Estimates, from a fitted model

Columns: ML-estimated bandgap [electronvolts]; ML-estimated average atomic volume [Å³/atom]; ML-estimated enthalpy of formation [eV/atom]; ML-estimated heat conductivity [W/mK]; ML-estimated modulus of rigidity [GPa]
indium gallium arsenide (In0.86Ga0.14As) | 0.50, 27.1, -0.30, 8.0, 30
Sr0.97Ba0.03BiIO2 (space group #63) | 3.20, 22.9, -2.0, 1.09, 20
RuClO2 | 0.81, 15.33, -0.9, 7.7, 29
potassium mercury sulfide (K2Hg3S4) | 2.53, 26.3, -0.68, 0.61, 12
K2SeI6 | 1.32, 39.9, -0.69, 0.497, 5.7
SiAsSe3 (space group #148) | 1.67, 25.5, -0.34, 1.70, 12
magnesium silver tin selenide (MgAg2SnSe4) | 1.53, 26.7, -0.56, 0.67, 13
zinc barium sulfide (Zn0.95Ba0.05S) | 3.50, 20.3, -1.1, 5.7, 31
rubidium thallium chloride (Rb2TlCl5) (space group #62) | 3.23, 30.0, -1.6, 0.67, 6.5
cesium sodium platinum bromide (Cs1.84Na0.16PtBr6) | 1.79, 33.3, -1.2, 0.53, 6.4
cesium copper tin selenide (CsCuSnSe3) | 1.16, 30.2, -0.72, 0.54, 12
CsPbBr2.72Cl0.28 (space group #62) | 2.40, 38.1, -1.4, 0.241, 7.4
CrCdSnSeO5 | 2.38, 13.43, -1.6, 2.98, 49
lanthanum gadolinium oxide (LaGdO3) | 5.60, 15.52, -3.8, 2.12, 65
samarium osmium iridium oxide (Sm3Os0.97Ir0.03O7) (space group #33) | 1.32, 13.45, -3.0, 2.08, 72
Mg0.4Mn0.6GeN2 | 2.72, 11.90, -0.56, 10.0, 80
Mn0.9Zn0.1GeN2 | 2.68, 12.04, -0.41, 13.1, 75
Li2BaSiSe4 | 3.21, 24.9, -1.4, 1.44, 19
barium calcium gallium arsenide (Ba2CaGa2As4) | 0.73, 26.8, -1.0, 1.07, 29
Zn11Cd6Hg3Te20 | 1.35, 30.3, -0.48, 1.14, 19
MnEu2Si2Te6O | 1.31, 29.6, -1.1, 0.90, 16
zinc cadmium phosphide (Zn0.3Cd2.7P2) | 0.79, 22.5, -0.22, 2.10, 25
rubidium zirconium bromide (Rb2ZrBr6) | 3.41, 34.1, -1.9, 0.58, 7.2
strontium indium oxide (Sr3In4O9) | 3.31, 14.52, -2.4, 3.42, 51